Machine-learning estimates, not calculations

Q: What does ML-predicted r²SCAN+rVV10 give for the tetragonal Ba$_{2}$Nb$_{5}$O$_{9}$(001)/monoclinic Ga$_{4}$GeO$_{8}$(001) interface (remark: this method failed a lab check: work of separation)?
A: The work of separation is 1.5 J m⁻².

Q: What does ML-predicted r²SCAN+rVV10 give for the t-HfO$_{2}$(101)/rhombohedral NaRhO$_{2}$(0001) interface?
A: The work of separation is 0.8 J m⁻².

Q: What does ML-predicted r²SCAN+rVV10 give for the cubic ZrB$_{12}$(100)/rhombohedral ZnSnF$_{6}$(01$\bar{1}$2) interface (remark: this method failed a lab check: work of separation)?
A: The work of separation is 1.1 J m⁻².

Q: What does ML-predicted r²SCAN+rVV10 give for the cubic FeNi$_{3}$(110)/A15 W(100) interface?
A: The work of separation is 5.4 J m⁻².

Q: What does ML-predicted r²SCAN+rVV10 give for the cubic PtAl(111)/cubic CdF$_{2}$(111) interface (remark: this method failed a lab check: work of separation)?
A: The work of separation is 1.1 J m⁻².

Q: What does ML-predicted r²SCAN+rVV10 give for the tetragonal NbAs(101)/hexagonal TaB$_{2}$(10$\bar{1}$1) interface?
A: The work of separation is 2.3 J m⁻².

Task: estimate the ML-predicted r²SCAN+rVV10 result for Pm-3m ZrIr3(100) on Fm-3m CaTe(100) (remark: this method failed a lab check: work of separation).
Answer: work of separation 2 J m⁻²

Task: estimate the ML-predicted r²SCAN+rVV10 result for the cubic ScPt$_{3}$(110)/NaCl-type InTe(110) interface.
Answer: work of separation 2.6 J m⁻²

Q: What does ML-predicted r²SCAN+rVV10 give for Cu(111) on La-ended La2SiO5(010) (X1 oxyorthosilicate structure) (remark: this method failed a lab check: a work of adhesion's change between two substrates)?
A: The work of separation is 0.9 J m⁻².

Q: What does ML-predicted r²SCAN+rVV10 give for I-4 Ni3P(110) on P6/mmm ThNi2(0001)?
A: The work of separation is 3.5 J m⁻².

Q: What does ML-predicted r²SCAN+rVV10 give for the MgCu2-type HfMo$_{2}$(100)/cubic CoSi$_{2}$(111) interface?
A: The work of separation is 4 J m⁻².

Task: estimate the ML-predicted r²SCAN+rVV10 result for the tetragonal Ba$_{3}$In$_{2}$O$_{6}$(001)/hexagonal BeO(10$\bar{1}$0) interface.
Answer: work of separation 1.6 J m⁻²